Estimated by a model fitted to DFT

Calculations on F-43m YNiSb (100) covered by Fm-3m ZrN (100) with ML-estimated r2SCAN+rVV10 (remark: this method failed a lab check: work of separation) yield a work of separation of 2.1 J/m². With ML-estimated r2SCAN+rVV10, we obtain for Cmcm YGe (010) covered by Fm-3m Pt (111) a work of separation of 3.8 J/m².